Surrogate-model predictions

compound; space group; system; theory; remark; result
β-Si3N4; -; pair made of N-site O and Si-site Ca; ML-predicted HSE06; shallow levels aren't counted; transition level above valence band (0/-1) 1.08 eV
monoclinic HfO2; P21/c; Ti on Hf's site next to interstitial H; ML-predicted HSE06; shallow levels aren't counted; transition level above valence band (-2/-3) 5.58 eV
monoclinic ordered Hf0.5Zr0.5O2; Pc; pair made of Hf-site Sc and Zr-site Ca, chemically ordered alloy; ML-HSE06; shallow levels aren't counted; transition level above valence band (-1/-3) 1.51 eV
tungstenite (WS2); P6_3/mmc; pair made of a F interstitial defect and W-site B; ML-predicted HSE06; shallow levels aren't counted; transition level above valence band (-1/-2) 0.74 eV
wurtzite GaN; P63mc; Te on N's site next to interstitial N; ML-estimated HSE06; shallow levels aren't counted; transition level above valence band (+4/+2) 0.43 eV
BN; F-43m; Cl on N's site next to a vacancy of N; estimated HSE06; shallow levels aren't counted; transition level above valence band (+3/+2) 2.45 eV
wurtzite AlN; P6_3mc; pair made of Al-site Ti and N-site As; estimated HSE06; shallow levels aren't counted; transition level above valence band (0/-1) 4.76 eV
m-ZrO2; -; pair made of Zr-site Li and Zr-site Ca; ML-predicted HSE06; shallow levels aren't counted; transition level above valence band (0/-1) 1.05 eV
alpha-quartz SiO2; P3_221; pair made of an O interstitial and O-site C; ML-estimated HSE06; shallow levels aren't counted; transition level above valence band (0/-1) 5.16 eV
wurtzite ZnO; P63mc; interstitial Co next to interstitial H; ML-predicted HSE06; shallow levels aren't counted; transition level above valence band (+2/0) 2.53 eV
monoclinic Ga2O3; -; pair made of Ga-site W and Ga-site Sr; ML-predicted HSE06; shallow levels aren't counted; transition level above valence band (+2/+1) 2.21 eV
hafnon (HfSiO4); -; pair made of a Cu interstitial defect and Si-site Al; ML-estimated HSE06; shallow levels aren't counted; transition level above valence band (+2/+1) 0.78 eV
4H-SiC; P6_3mc; pair made of a Ni interstitial defect and a C-site vacancy; ML-predicted HSE06; shallow levels aren't counted; transition level above valence band (-1/-2) 2.8 eV
MgO; Fm-3m; interstitial H next to interstitial Na; estimated HSE06; shallow levels aren't counted; transition level above valence band (+2/0) 4.33 eV
rhombohedral LaAlO3; R-3c; P on O's site next to interstitial F; ML-estimated HSE06; shallow levels aren't counted; transition level above valence band (+6/+4) 0.89 eV
cubic Y2O3; Ia-3; Cl on O's site next to interstitial Li; estimated HSE06; shallow levels aren't counted; transition level above valence band (+4/+2) 0.04 eV
diamond (C); -; pair made of a Li interstitial defect and As on a lattice site; ML-estimated HSE06; shallow levels aren't counted; transition level above valence band (+1/0) 2.81 eV
α-Al2O3; R-3c; Be on Al's site next to interstitial K; estimated HSE06; shallow levels aren't counted; transition level above valence band (+1/0) 0.88 eV
zinc-blende SiGe; F-43m; B on Ge's site next to interstitial Fe, an ordered alloy; surrogate HSE06; shallow levels aren't counted; transition level above valence band (0/-1) 0.92 eV
bixbyite In2O3; Ia-3; pair made of a Ni interstitial defect and a Cu interstitial defect; surrogate HSE06; shallow levels aren't counted; transition level above valence band (+3/+2) 1.72 eV
diamond cubic Si; Fd-3m; interstitial Cr next to interstitial H; ML-HSE06; shallow levels aren't counted; transition level above valence band (+1/0) 0.24 eV
tetragonal SrTiO3; I4/mcm; pair made of Sr-site Sn and Ti-site La; ML-predicted HSE06; shallow levels aren't counted; transition level above valence band (+1/-1) 2.69 eV
alpha-SnO; P4/nmm; pair made of a Li interstitial defect and Sn-site Mo; ML-predicted HSE06; shallow levels aren't counted; transition level above valence band (+2/+1) 0.21 eV
zinc-blende InP; F-43m; Cu on In's site next to Ta on In's site; ML-estimated HSE06; shallow levels aren't counted; transition level above valence band (+1/0) 0.04 eV